Surrogate-model predictions

{"compound": "AlN", "space_group": "P6_3mc", "system": "migration of the Ti interstitial, wurtzite, q = 0", "method": "ML-estimated r2SCAN", "migration barrier [eV]": 2.1}
{"compound": "MgO", "space_group": "Fm-3m", "system": "diffusion of the Br_O-V_O complex, rock-salt, q = +3", "method": "estimated r2SCAN", "migration barrier [eV]": 2.44}
{"compound": "In2O3", "space_group": "Ia-3", "system": "migration of the Ta interstitial, bixbyite, q = +2", "method": "ML-HSE06", "migration barrier [eV]": 1.88}
{"compound": "Ge", "space_group": "Fd-3m", "system": "Fe migration by the interstitial mechanism, diamond-cubic, charge +2", "method": "estimated r2SCAN", "migration barrier [eV]": 0.49}